Machine-learning estimates, not calculations

ML-predicted HSE06 gives boron on the silicon site next to a strontium atom occupying a silicon site in α-quartz SiO2 (remark: shallow levels aren't counted) a E_C − ε(+2/+1) of 7.63 eV.